In0.5625Al0.4375P/In0.375Al0.0625Ga0.5625As0.625P0.375 on In0.019Ga0.981As(110)
functional: ML-HSE06+SOC
remark: this method failed a lab check
valence band offset of In₀.₅₆₂₅Al₀.₄₃₇₅P with respect to In₀.₃₇₅Al₀.₀₆₂₅Ga₀.₅₆₂₅As₀.₆₂₅P₀.₃₇₅: -0.60 eV

interface of AlAs₁₋ₓSbₓ (x = 0.125) with Al₀.₂₅Ga₀.₇₅As₀.₅₆₂₅P₀.₄₃₇₅ on a (001) AlAs₀.₈₇₅P₀.₁₂₅ substrate
functional: ML-HSE06+SOC
remark: this method failed a lab check
valence band offset of AlAs₀.₈₇₅Sb₀.₁₂₅ with respect to Al₀.₂₅Ga₀.₇₅As₀.₅₆₂₅P₀.₄₃₇₅: 0.02 eV

interface of ZnS₁₋ₓSeₓ (x = 0.6875) with InₓGa₁₋ₓP (x = 0.625) on a (001) ZnTe substrate
functional: ML-HSE06+SOC
remark: this method failed a lab check
valence band offset of ZnS₀.₃₁₂₅Se₀.₆₈₇₅ with respect to In₀.₆₂₅Ga₀.₃₇₅P: -0.43 eV

interface of InAs₁₋ₓPₓ (x = 0.0625) with InₓAl₁₋ₓP (x = 0.3125) on a (001) InP substrate
functional: ML-HSE06+SOC
remark: this method failed a lab check
valence band offset of InAs₀.₉₃₇₅P₀.₀₆₂₅ with respect to In₀.₃₁₂₅Al₀.₆₈₇₅P: 0.64 eV